Approximate values from a learned model for real and hypothetical materials (not calculations)

Ag0.5K0.5NbO3/silver tantalate interface, (001) orientation, at the in-plane lattice constant of PrScO3
functional: an ML model of a dielectric-dependent hybrid + SOC
remark: this method failed a lab check
CBO (AgTaO3 relative to K0.5Ag0.5NbO3): 0.71 eV

KSb0.75Nb0.25O3/calcium stannate interface, (001) orientation, at the in-plane lattice constant of BaHf0.25Ge0.75O3
functional: an ML model of a dielectric-dependent hybrid + SOC
remark: this method failed a lab check
CBO (CaSnO3 relative to KNb0.25Sb0.75O3): 1.51 eV

strontium zirconate/silver niobate interface, (001) orientation, at the in-plane lattice constant of NdGaO3
functional: an ML model of a dielectric-dependent hybrid + SOC
remark: this method failed a lab check
CBO (AgNbO3 relative to SrZrO3): -2.43 eV

β-Ga0.75Al1.25O3/β-Ga0.5Al1.5O3 interface, (001) orientation, at the in-plane lattice constant of β-Ga2O3
functional: an ML model of a dielectric-dependent hybrid + SOC
remark: this method failed a lab check
CBO (β-Al1.5Ga0.5O3 relative to β-Al1.25Ga0.75O3): 0.16 eV